Learned estimates of DFT results (not simulated directly).

[ML-r2SCAN] a-Ga24.6Zn10.7Sn5.7O59 (remark: a learned potential made the glass): zero-frequency dielectric constant = 12.4
[ML-r2SCAN] a-Ti21.8Hf5.2La5.2Ga2.4O65.4 (remark: a learned potential made the glass): zero-frequency dielectric constant = 25.8